InZrTaN4 [Imma] was studied in ML-DD-RSH-CAM with spin-orbit coupling, where its estimated band gap equals 1.5 eV.
Within ML-r²SCAN with HSE06 band edges, a C-site vacancy in NaSc2Al7C7 [P-6m2, #187] (remark: further charges may be stable) is found to have a transition level above valence band (+1/0) of 1.0 eV.
Y3Pd20Bi6 [Fm-3m] was studied in ML-r2SCAN meta-GGA, where its resistivity at 300 K equals 60 μΩ cm.
Within ML-r2SCAN meta-GGA, Ca3B2Al2 [Pbcm, #57] is found to have a plasma frequency of 2.1 eV.
Within an ML model of a dielectric-dependent hybrid+SOC, the barium titanate/KTa0.75Sb0.25O3 interface, (001) orientation, at the in-plane lattice constant of BiAl0.75Lu0.25O3 (remark: this method failed a lab check) is found to have a hole barrier from the first layer into the second of 0.8 eV.
Pbcn ditungsten carbide (101)/P4/mmm NbRu(101), lattice match 4 was studied in ML-r²SCAN+rVV10 (remark: this method failed a lab check), where its work of separation equals 4.9 J/m².
glassy Si0.78Ta0.22OxNy (N/(N+O) = 0.32) was studied in an ML model of a learned potential, where its density equals 3.8 g/cm³.
Within ML-HSE06 hybrid DFT, SnGeAs2 [R3m] is found to have an estimated band gap of 0.0 eV.
Within ML-r²SCAN+rVV10, from the Fermi surface, Mn4SnS8 [R-3m, #166] is found to have a mean plasma frequency of 2.2 eV.
a P6_3/mmc titanium monoselenide (10-10) contact to Cmc2_1 Ca3Ti2O7(100) was studied in ML-r²SCAN+rVV10 with HSE06 band edges (remark: this method failed a lab check), where its electron barrier equals 1.6 eV.
Within ML-r²SCAN with HSE06's shift, glassy Si0.38Ca0.35P0.14Al0.13O1.655 (remark: a learned potential made the glass; this method failed a lab check) is found to have an estimated Tauc gap of 6.7 eV.
the Cs4PdGe2O7(-112) surface [P-1, #2] was studied in ML-r2SCAN meta-GGA, where its surface energy equals 0.2 J/m².
The (11-1) surface of AlOH [P21/c] (from the bulk band edges) was studied in ML-HSE06 hybrid DFT, where its ionization potential equals 7.6 eV.
Within ML-r2SCAN meta-GGA, Co3MgSe4 [P-43m] is found to have a bulk modulus of 51 GPa.
Within ML-r2SCAN meta-GGA, Sr2Ca2Si7Ge7O32 [P-1] is found to have a mean electron mass of 0.5 electron masses.
Se10H4F2 [P21/c] was studied in ML-HSE06 hybrid DFT, where its estimated band gap equals 2.3 eV.
Within ML-r2SCAN meta-GGA, a neutral Nb-site vacancy in Nb8Fe [Fmmm, #69] (Nb-rich limit) is found to have a defect formation energy of 2.5 eV.
R-3m Ti5Al2C3(0001)/Pmn2_1 Cu2HgSiSe4(010) was studied in ML-r²SCAN+rVV10 (remark: this method failed a lab check), where its work of separation equals 3.0 J/m².
amorphous Ta0.6Ti0.4O2.3 on GaN was studied in ML-r²SCAN with hybrid band edges (remark: a learned potential made the glass; this method failed a lab check), where its electron barrier equals 1.0 eV.
CsMo3O8 [Pnma, #62] was studied in ML-r²SCAN+U, with HSE06's ε∞, where its static permittivity equals 10.
Within ML-HSE06 hybrid DFT, CaAl2O4 [P4_122, #91] is found to have an electronic permittivity of 3.0.
Within ML-HSE06+SOC, Al0.0625Ga0.9375As/Al0.5625Ga0.4375As on Al0.1875Ga0.8125As(001) (remark: this method failed a lab check) is found to have a hole barrier from the first layer into the second of 0.3 eV.
Nd3WO6(BO3) [Pc, #7] was studied in ML-HSE06 hybrid DFT (remark: 4f levels left out), where its estimated band gap equals 4.7 eV.
Within ML-r²SCAN and HSE06, CaLa2Cu2O6 [I4/mmm, #139] is found to have an electronic permittivity of 4.9.